Machine-learning estimates, not calculations

Q: What does ML-estimated r²SCAN+rVV10 give for NiSb(0001) on top of AuSn4(001)?
A: The work of separation is 2.78 J m-2.

Task: estimate the ML-estimated r²SCAN+rVV10 result for cubic CdSe(110) on top of CaMg2N2(0001).
Answer: work of separation 0.65 J m-2

Task: estimate the ML-estimated r²SCAN+rVV10 result for Fm-3m Ir(100) on F-43m VFeSb(100) (remark: this method failed a lab check: work of separation).
Answer: work of separation 4.28 J m-2

Q: What does ML-estimated r²SCAN+rVV10 give for AgLaOS(102) on top of SrS(100)?
A: The work of separation is 0.64 J m-2.

Q: What does ML-estimated r²SCAN+rVV10 give for MgPd(110) on top of As2Se3(010) (remark: this method failed a lab check: work of separation)?
A: The work of separation is 1.04 J m-2.

Q: What does ML-estimated r²SCAN+rVV10 give for AlB2(0001) on top of Ni3Sn4(100)?
A: The work of separation is 2.92 J m-2.

Task: estimate the ML-estimated r²SCAN+rVV10 result for R-3m CaCN2(01-12) on F-43m YNiSb(110).
Answer: work of separation 1.05 J m-2

Task: estimate the ML-estimated r²SCAN+rVV10 result for Sr(0001) on top of GaS(0001) (remark: this method failed a lab check: work of separation).
Answer: work of separation 0.91 J m-2

Task: estimate the ML-estimated r²SCAN+rVV10 result for P63/mmc Ti2AlC(0001) on P63/mmc Pt2B(0001).
Answer: work of separation 6.14 J m-2

Task: estimate the ML-estimated r²SCAN+rVV10 result for Pd3Sn(100) on top of Cu2HgSiTe4(001) (remark: this method failed a lab check: work of separation).
Answer: work of separation 1.76 J m-2

Q: What does ML-estimated r²SCAN+rVV10 give for MoP2(010) on top of LaZn5(11-21)?
A: The work of separation is 2.04 J m-2.

Q: What does ML-estimated r²SCAN+rVV10 give for TiIr3(111) on top of ScAs(100)?
A: The work of separation is 2.79 J m-2.

Task: estimate the ML-estimated r²SCAN+rVV10 result for a film of Au(111) on ruthenium diboride-type RuB2(210) (remark: this method has passed no lab check, and failed one on pairs that react).
Answer: work of separation 2.74 J m-2

Q: What does ML-estimated r²SCAN+rVV10 give for a film of Mo(110) on α-MoB-type WB(110) (remark: this method has passed no lab check, and failed one on pairs that react)?
A: The work of separation is 4.61 J m-2.

Q: What does ML-estimated r²SCAN+rVV10 give for Ca3GeO(110) on top of Er2O2Se(0001)?
A: The work of separation is 1.37 J m-2.

Task: estimate the ML-estimated r²SCAN+rVV10 result for YSi(001) on top of NaBr(100) (remark: this method failed a lab check: work of separation).
Answer: work of separation 0.45 J m-2

Task: estimate the ML-estimated r²SCAN+rVV10 result for Pt(111) on TaC(110) (rock salt structure) (remark: this method has passed no lab check, and failed one on pairs that react).
Answer: work of separation 5.29 J m-2

Q: What does ML-estimated r²SCAN+rVV10 give for P63/mmc Ti2AlC(0001) on Pbcn W2C(010)?
A: The work of separation is 5.16 J m-2.

Task: estimate the ML-estimated r²SCAN+rVV10 result for TiTe2(0001) on top of HfC(100).
Answer: work of separation 0.78 J m-2

Task: estimate the ML-estimated r²SCAN+rVV10 result for a film of Re(0001) on Ti-terminated orthorhombic perovskite-type CaTiO3(010) (remark: this method failed a lab check: a work of adhesion's change between two substrates).
Answer: work of separation 1.68 J m-2

Task: estimate the ML-estimated r²SCAN+rVV10 result for Ni3Sn4(001) on top of MoSi2(001).
Answer: work of separation 2.29 J m-2

Q: What does ML-estimated r²SCAN+rVV10 give for Cmcm VB(001) on P6/mmm YGa2(11-20)?
A: The work of separation is 3 J m-2.

Q: What does ML-estimated r²SCAN+rVV10 give for Re(0001) on KBr(001) (rock salt structure) (remark: this method failed a lab check: a work of adhesion's change between two substrates)?
A: The work of separation is 0.47 J m-2.

Q: What does ML-estimated r²SCAN+rVV10 give for PtSn(10-10) on top of Ni3C(01-12)?
A: The work of separation is 3.04 J m-2.

Task: estimate the ML-estimated r²SCAN+rVV10 result for MoB(001) on top of LaMg(100).
Answer: work of separation 2.88 J m-2

Q: What does ML-estimated r²SCAN+rVV10 give for ScS(100) on top of LaRh2(110)?
A: The work of separation is 2.39 J m-2.

Q: What does ML-estimated r²SCAN+rVV10 give for Co2MnSi(111) on top of SnS(100) (remark: this method failed a lab check: work of separation)?
A: The work of separation is 2.02 J m-2.

Task: estimate the ML-estimated r²SCAN+rVV10 result for BaI2(001) on top of BeO(0001)A.
Answer: work of separation 0.54 J m-2

Task: estimate the ML-estimated r²SCAN+rVV10 result for bcc W(110) on top of Ag3AsS3(11-20) (remark: this method failed a lab check: work of separation).
Answer: work of separation 2.47 J m-2

Task: estimate the ML-estimated r²SCAN+rVV10 result for δ-NbN(100) on top of Hf5Ge3(10-10).
Answer: work of separation 3.37 J m-2

Q: What does ML-estimated r²SCAN+rVV10 give for Ti3Al(10-10) on top of Ac(111)?
A: The work of separation is 2.4 J m-2.

Q: What does ML-estimated r²SCAN+rVV10 give for Fm-3m NaBr(110) on P3m1 CuScS2(11-20)?
A: The work of separation is 0.51 J m-2.